Task: estimate the ML-r2SCANh result for N₂O₆Sr (space group Pa3̄).
Answer: high-frequency dielectric constant 2.37

Task: estimate the ML-HSE result for Hg3ThS2Cl6 (space group P21/c).
Answer: high-frequency dielectric constant 4.04

Task: estimate the ML-r2SCAN and r2SCAN+rVV10 result for C13H6CrO5 (space group P-1).
Answer: high-frequency dielectric constant 3.42

Task: estimate the ML-r²SCAN result for MgMoO₄ (space group C2/m).
Answer: high-frequency dielectric constant 3.13

Q: What does ML-r²SCAN give for La3Al5HfO14 (space group P321)?
A: The high-frequency dielectric constant is 3.58.

Q: What does ML-HSE give for AcAgSe₄Te₇Zn₉ (space group R3m)?
A: The high-frequency dielectric constant is 7.03.

Task: estimate the ML-r²SCAN result for Al₄GdNd₃O₁₂ (space group Pm).
Answer: ε_elec from r2SCAN 4.16

Q: What does ML-r²SCAN give for LiSi2 (space group P21/c)?
A: The high-frequency dielectric constant is 12.0.

Q: What does ML-r²SCAN give for Ba₆O₁₁Ta₂ (space group P1)?
A: The high-frequency dielectric constant is 3.89.

Q: What does ML-HSE06, on the structure from r2SCAN+rVV10 give for O₄Se₃Y₄ (space group Amm2)?
A: The high-frequency dielectric constant (HSE06) is 7.21.

Q: What does ML-HSE give for BaO₆Sc₂Sn (space group I4̄)?
A: The high-frequency dielectric constant is 3.50.

Q: What does ML-r²SCAN give for PS₃ (space group C2)?
A: The ε_elec from r2SCAN is 4.85.

Task: estimate the ML-r²SCAN result for SrHCl (space group P4/nmm).
Answer: high-frequency dielectric constant 3.29

Task: estimate the ML-HSE06, on the structure from r2SCAN+rVV10 result for HgI₃Na (space group Cmc2₁).
Answer: high-frequency dielectric constant (HSE06) 4.19

Task: estimate the ML-HSE result for TlGaP2S8 (space group P222).
Answer: high-frequency dielectric constant 4.48

Task: estimate the ML-HSE result for CuK₃Mn₂Ni₂O₈ (space group P2/m).
Answer: high-frequency dielectric constant 4.40

Q: What does ML-r2SCAN and r2SCAN+rVV10 give for Al4CuPo4S3 (space group Immm)?
A: The high-frequency dielectric constant is 7.72.

Task: estimate the ML-r2SCAN+U and HSE06 result for HgZnCoF6 (space group P42nm).
Answer: high-frequency dielectric constant 2.60

Q: What does ML-HSE give for AsIK₆Se₅ (space group R3m)?
A: The high-frequency dielectric constant is 3.41.

Q: What does ML-r²SCAN give for Bi₂O₅S (space group Aem2)?
A: The high-frequency dielectric constant is 4.63.

Task: estimate the ML-r²SCAN result for Ge₁₇Mg₁₄N₃₂ (space group P1).
Answer: ε_elec from r2SCAN 4.71

Task: estimate the ML-r2SCAN and r2SCAN+rVV10 result for InAlTe2 (space group I-42d).
Answer: high-frequency dielectric constant 9.5

Task: estimate the ML-HSE result for GeO₈Ti₂Zr (space group P1̄).
Answer: high-frequency dielectric constant 5.06

Task: estimate the ML-r2SCAN and r2SCAN+rVV10 result for Na2PdSnSe4 (space group I4/mcm).
Answer: high-frequency dielectric constant 7.21